InGeSiP [Pmn2₁] | ML-r²SCAN+rVV10 | static k value: 13.5
Cu7PS6 [P213] | ML-HSE06+D3 | static k value: 11.4
Cd₂Sb₃Rh₃O₁₄ [I4₁md] | ML-r2SCAN meta-GGA | static k value: 12.5
Tl₂Mg₃PdO₈ [R3̄m] | ML-r2SCAN meta-GGA | static k value: 11.6